Machine-learning estimates, not calculations

[surrogate r²SCAN+rVV10] Pm-3m YPt3(111) on Fm-3m VH2(111): work of separation = 2.91 J/m²
[surrogate r²SCAN+rVV10] trigonal BaMg2As2(10-11)/orthorhombic BeO2H2(001): work of separation = 0.64 J/m²
[surrogate r²SCAN+rVV10] monoclinic MoO2(100)/trigonal PdTe2(0001): work of separation = 0.64 J/m²
[surrogate r²SCAN+rVV10] P4/mmm CoPt(101) on P63/mcm Hf5Ge3(0001): work of separation = 3.57 J/m²
[surrogate r²SCAN+rVV10] cubic SrTl(111)/monoclinic MoO2(100): work of separation = 1.55 J/m²
[surrogate r²SCAN+rVV10] I4/mcm W2B(001) on Cmcm Sr3Sn2O7(100) (remark: this method failed a lab check: work of separation): work of separation = 1.66 J/m²
[surrogate r²SCAN+rVV10] tetragonal AgLaOS(001)/rhombohedral Ba3V2O8(0001): work of separation = 0.8 J/m²
[surrogate r²SCAN+rVV10] Fm-3m CaTe(100) on F-43m NbRuSb(100): work of separation = 1.39 J/m²
[surrogate r²SCAN+rVV10] cubic Mo(110)/cubic ZrN(100): work of separation = 3.21 J/m²
[surrogate r²SCAN+rVV10] Pm-3m YPd3(100) on P4/mmm FePt(001): work of separation = 3.73 J/m²
[surrogate r²SCAN+rVV10] Immm Ti3B4(001) on R3m NiS(11-20): work of separation = 2.99 J/m²
[surrogate r²SCAN+rVV10] rhombohedral CdCl2(0001)/tetragonal CaWO4(112): work of separation = 0.25 J/m²
[surrogate r²SCAN+rVV10] cubic CaF2(111)/orthorhombic Al4CO4(110): work of separation = 1.32 J/m²
[surrogate r²SCAN+rVV10] Fm-3m Pt(110) on P63/mmc InSe(0001) (remark: this method failed a lab check: work of separation): work of separation = 1.27 J/m²
[surrogate r²SCAN+rVV10] Pm-3m HfRu(110) on Fm-3m ZrB12(110): work of separation = 4.42 J/m²
[surrogate r²SCAN+rVV10] cubic FeRh(100)/cubic ZnGa2O4(100) (remark: this method failed a lab check: work of separation): work of separation = 3.33 J/m²
[surrogate r²SCAN+rVV10] rhombohedral ZnTiO3(10-14)/cubic TiNiSn(110): work of separation = 1.61 J/m²
[surrogate r²SCAN+rVV10] cubic Ac(111)/hexagonal NiAs(10-11): work of separation = 2.8 J/m²
[surrogate r²SCAN+rVV10] Fddd TiSi2(010) on Fm-3m CoSi2(111): work of separation = 2.72 J/m²
[surrogate r²SCAN+rVV10] I4/mmm Sr4P2O(001) on Fm-3m PbTe(100): work of separation = 0.9 J/m²
[surrogate r²SCAN+rVV10] cubic V3Sn(111)/trigonal Ge2As2Te5(0001) (remark: this method failed a lab check: work of separation): work of separation = 2.55 J/m²
[surrogate r²SCAN+rVV10] cubic VTc(100)/cubic BaSnO3(100) (remark: this method failed a lab check: work of separation): work of separation = 3.98 J/m²
[surrogate r²SCAN+rVV10] P63/mmc Mg(10-11) on Fm-3m Li2S(110) (remark: this method failed a lab check: work of separation): work of separation = 0.6 J/m²
[surrogate r²SCAN+rVV10] cubic Pt(100)/cubic La2O3(110) (remark: this method failed a lab check: work of separation): work of separation = 1.44 J/m²